Surrogate-model predictions

crystal & case & method & remark & transition level above valence band (-1/-3) [eV] \\
\hline
monoclinic HfO2 & vacancy of Hf next to interstitial K & ML-estimated HSE06 & shallow levels aren't counted & 1.91 \\